ML estimates for materials that may not exist.

When Sc2SbO2 (space group I4/mmm) is calculated with ML-r²SCAN, the v_F,rms is 11.3 ×10⁵ m/s.
We ran ML-r²SCAN on the La-Mg-Sn-Au compound La2MgSn2Au (space group P3m1) and found that its Debye temperature θ_D is 240 K.
We ran ML-r²SCAN on the Y-Cu-Ga compound Y3Cu2Ga (space group P4/mmm) and found that its solar absorptance of an opaque sample is 44.2 %.
We ran ML-r²SCAN on the Mn-Zn compound Mn5Zn3 (space group P6_3/mcm) and found that its second-order elastic constant C33 is 182 GPa.
We ran ML-HSE06 on a sulfur-on-barium antisite (S_Ba) in barium calcium magnesium sulfide (Ba20Ca2Mg3S25) (space group P-1) (remark: further charges may be stable) and found that its E_CBM - E(1-/0) is 1.60 eV.
We ran ML-r2SCAN shifted to the HSE06 gap on ordered CsAlZn0.5Hg0.5F6 (space group Imma) and found that its Abbe no. is 73.
We ran ML-r²SCAN on Au3Co2In4Zn3Sc8 (space group P6_3/mmc) and found that its spectral reflectance R(λ) at 450 nm is 50.0 %.
We ran ML-r²SCAN on the (110) facet of cubic K2GeF6 (from the bulk band edges) and found that its conduction band minimum below the vacuum level is 2.32 eV.
When Sr6P2NCl3 (space group C2/m) is calculated with ML-r²SCAN, the bandgap (r2SCAN, SOC not included) is 1.83 eV.
When Y5Mg5Al20Zn6W4 (space group R-3m) is calculated with ML-r²SCAN, the lowest plasmon energy ħω_pl is 15.2 eV.
When ordered Sr0.5Ca0.5F2 (space group R-3m) is calculated with ML-r²SCAN, the phonon free energy F_ph(50 K) is 43.3 meV per atom.
We ran ML-r²SCAN on Y2Cu2Si3Pd2W (space group P-6m2) and found that its imaginary dielectric function ε_2(633 nm) is 17.5.